{"formula": "orthorhombic CaHf2TeO8", "sg": "Cmmm", "xc": "ML-DFT (r2SCAN)", "magnetic moment [μB/atom]": 0.00}
{"formula": "orthorhombic germanium monosulfide (001) with a tetragonal tin monoxide (001) overlayer", "xc": "ML-r²SCAN+rVV10", "interface dipole [eV]": -0.4}
{"formula": "Ca3ScV2Zn7Ga2", "sg": "P3m1", "xc": "ML-DFT (r2SCAN)", "mean interband ε2 from 800 to 2500 nm": 35}
{"formula": "triclinic YSc4NbCrReO12", "sg": "P-1", "xc": "ML-r²SCAN+U", "density [g/cm³]": 5.6}
{"formula": "monoclinic La3YSb4Te4", "sg": "Cm", "xc": "ML-r²SCAN+rVV10", "cohesive energy [eV/atom]": 4.6}
{"formula": "monoclinic Ag3Au2Ge4", "sg": "Cm", "xc": "ML-DFT (r2SCAN)", "resistivity times mean free path along worst axis [×10⁻¹⁶ Ω m²]": 23}
{"formula": "orthorhombic Zr2Zn3Sc3", "sg": "Pmmm", "xc": "ML-DFT (r2SCAN)", "lowest plasmon [eV]": 14}
{"formula": "K2CeSb2S6", "sg": "C2/m", "case": "at 300 K", "xc": "ML-r²SCAN+rVV10", "lattice thermal conductivity (c) [W/(m K)]": 0.8}
{"formula": "Sr2Pd5In4", "sg": "Fmmm", "xc": "ML-DFT (r2SCAN)", "reflectance (450 nm) [%]": 45}
{"formula": "hexagonal Hf2GaMg3", "sg": "P63/mmc", "xc": "ML-DFT (r2SCAN)", "volume [Å³/atom]": 19}
{"formula": "orthorhombic PuZrSe3", "sg": "Cmcm", "xc": "ML-DFT (r2SCAN)", "elastic constant (C12) [GPa]": 42}
{"formula": "Y3Ga2Bi3S12", "sg": "Cmc21", "xc": "ML-DFT (r2SCAN)", "bulk over shear modulus": 2.1}